Formula  Space group  System  Method  Remark  Ionization potential [eV]
Ge3N4  P63/m  (20-21) surface, from the bulk band edges  ML-HSE06  -  6.90
monoclinic Ga$_{4}$SbS$_{7}$(010) surface  Pc, No. 7  from the bulk band edges  ML-r2SCAN  -  6.05
rhombohedral TmRbSe$_{2}$(10$\bar{1}$10) surface  R$\bar{3}$m, No. 166  from the bulk band edges  ML-HSE06  4f levels left out  4.85
tetragonal In$_{2}$AsP(001) surface  I$\bar{4}$2d, No. 122  from the bulk band edges  ML-HSE06  -  5.06
tetragonal Ca$_{5}$As$_{2}$OS(100) surface  I4$_{1}$22, No. 98  from the bulk band edges  ML-r2SCAN+rVV10  -  3.08
κ-Na$_{2}$Si$_{2}$O$_{5}$(110) surface  -  from the bulk band edges  ML-HSE06  -  7.59
CaMg2Ge2O7  C2/c  (110) surface, from the bulk band edges  ML-HSE06  -  8.16
orthorhombic ZrCuCsSe$_{2}$S(110) surface  Cmcm, No. 63  from the bulk band edges  ML-HSE06  -  3.57